Machine-learning estimates for known or invented materials (not simulated directly).

ML-r2SCAN run on Pu9Al3Co5 (Pmmn) finished: 66 component of the elastic stiffness tensor in Voigt notation = 35.2 GPa
ML-r2SCAN run on monoclinic NiGeS4 (No. 6), at 300 K finished: phonon thermal conductivity = 11.1 W/m·K
ML-r2SCAN run on tetragonal CMgNi4Ga2 (No. 139) finished: reflectance at a wavelength of 650 nm = 50.3 %
ML-r2SCAN run on monoclinic Ni2GaGe (No. 12) finished: reflectance at a wavelength of 550 nm = 51.7 %